{"compound": "Nd-Cu-Ga compound Nd3CuGa3", "space_group": "C2/m", "method": "ML-r2SCAN meta-GGA", "electron-phonon resistivity at 300 K [μΩ cm]": 136}